Machine-learning estimates, not calculations

Within ML-predicted HSE06, Mo on Hf's site next to interstitial Fe in monoclinic HfO2 (P21/c) is found to have a binding energy for (Mo_Hf–Feᵢ)¹⁻ from Mo_Hf¹⁻ + Feᵢ⁰ (energy cost of separating the pair) of 0.54 eV. A lithium substitutional on gallium paired with a molybdenum substitutional on gallium in β-gallium oxide was studied in ML-estimated HSE06, where its binding energy for (Li_Ga–Mo_Ga)²⁻ from Li_Ga²⁻ + Mo_Ga⁰ (energy cost of separating the pair) equals 0.11 eV.